Estimates for ideal, clean interfaces

ML-r2SCAN+rVV10 predicts that SrMg(110) [Pm-3m] grown on InGaZnO4(11-20) [R3m] (remark: this method failed a lab check: work of separation) has a work of separation of 2.31 J/m². ML-r2SCAN+rVV10 gives V(100) [Im-3m] grown on CuAl2(101) [I4/mcm] a work of separation of 3.62 J/m². ML-r2SCAN+rVV10 gives Zr3Si(100) [P42/n] grown on LaSn3(100) [Pm-3m] a work of separation of 2.66 J/m². ML-r2SCAN+rVV10 predicts that P6/mmm SrAg5(0001) on Fm-3m Li2Se(111) (remark: this method failed a lab check: work of separation) has a work of separation of 0.54 J/m². ML-r2SCAN+rVV10 gives Ag(110) [Fm-3m] grown on ZrSiSe(001) [P4/nmm] a work of separation of 0.84 J/m². ML-r2SCAN+rVV10 predicts that BiAlO3(11-20) [R3c] grown on BaF2(110) [Fm-3m] has a work of separation of 0.79 J/m². ML-r2SCAN+rVV10 predicts that Mo2GaC(10-10) [P63/mmc] grown on Ir(100) [Fm-3m] has a work of separation of 3.61 J/m². ML-r2SCAN+rVV10 gives Pt5Se4(001) [P21/c] grown on Rh(111) [Fm-3m] a work of separation of 2.29 J/m². ML-r2SCAN+rVV10 gives YB12(111) [Fm-3m] grown on ZrW2(111) [Fd-3m] a work of separation of 8 J/m². ML-r2SCAN+rVV10 gives I4/mmm NbPd3(101) on Pbcn V2C(111) a work of separation of 4.89 J/m². ML-r2SCAN+rVV10 gives P4/mcc TaTe4(100) on Fm-3m LaSe(100) a work of separation of 1.16 J/m². ML-r2SCAN+rVV10 gives FeNi3(111) [Pm-3m] grown on HoRh(111) [Pm-3m] a work of separation of 3.54 J/m². ML-r2SCAN+rVV10 predicts that YB6(111) [Pm-3m] grown on Co2AlSi2(01-11) [P-3m1] has a work of separation of 2.13 J/m². ML-r2SCAN+rVV10 predicts that Pm-3m TbHg(111) on R-3m CaCN2(01-12) (remark: this method failed a lab check: work of separation) has a work of separation of 0.91 J/m². ML-r2SCAN+rVV10 gives SrHg(110) [Pm-3m] grown on Bi2SiO5(110) [Cmc21] (remark: this method failed a lab check: work of separation) a work of separation of 2.04 J/m². ML-r2SCAN+rVV10 gives Cu2CdGeSe4(001) [I-42m] grown on FeP2(101) [Pnnm] a work of separation of 1.05 J/m². ML-r2SCAN+rVV10 predicts that Be(0001) [P63/mmc] grown on Nb5Te4(110) [I4/m] has a work of separation of 1.05 J/m². ML-r2SCAN+rVV10 gives SrSn2As2(0001) [R-3m] grown on Ta(100) [Im-3m] a work of separation of 2.08 J/m². ML-r2SCAN+rVV10 gives LaMg(110) [Pm-3m] grown on Ca2SnO4(101) [Pbam] (remark: this method failed a lab check: work of separation) a work of separation of 2.21 J/m². ML-r2SCAN+rVV10 gives Pb(110) [Fm-3m] grown on CaI2(0001) [P-3m1] (remark: this method failed a lab check: work of separation) a work of separation of 0.21 J/m². ML-r2SCAN+rVV10 predicts that F-43m GaP(100) on P-4m2 InGaP2(001) [zincblende (100)] has a work of separation of 2.21 J/m². ML-r2SCAN+rVV10 gives Pt(100) [Fm-3m] grown on MnSb(10-10) [P63/mmc] a work of separation of 3.43 J/m². ML-r2SCAN+rVV10 gives I41/amd YSi2(001) on P63/mmc Os(0001) a work of separation of 4.13 J/m². ML-r2SCAN+rVV10 gives P6422 TaSi2(10-10) on P-3m1 NiTe2(0001) a work of separation of 1.72 J/m². ML-r2SCAN+rVV10 predicts that LiTl(110) [Pm-3m] grown on CaO(100) [Fm-3m] (remark: this method failed a lab check: work of separation) has a work of separation of 0.81 J/m². ML-r2SCAN+rVV10 gives C2/m TiO(20-1) on P4/nmm PrOI(001) (remark: this method failed a lab check: work of separation) a work of separation of 0.54 J/m². ML-r2SCAN+rVV10 predicts that Ta3Al2C(100) [P4132] grown on Os(0001) [P63/mmc] has a work of separation of 4.89 J/m². ML-r2SCAN+rVV10 predicts that GdSb(100) [Fm-3m] grown on FeSi(100) [P213] (remark: this method failed a lab check: work of separation) has a work of separation of 2.33 J/m². ML-r2SCAN+rVV10 gives Th3N4(0001) [R-3m] grown on Ga3PO7(11-20) [R3m] a work of separation of 2.15 J/m². ML-r2SCAN+rVV10 gives MgAu(100) [Pm-3m] grown on GaS(0001) [P63/mmc] (remark: this method failed a lab check: work of separation) a work of separation of 0.73 J/m². ML-r2SCAN+rVV10 gives NbIr3(111) [Pm-3m] grown on Ba3V2O8(0001) [R-3m] (remark: this method failed a lab check: work of separation) a work of separation of 1.02 J/m². ML-r2SCAN+rVV10 predicts that Pm-3n Mo3Ga(110) on Fm-3m Ca(110) has a work of separation of 2.43 J/m².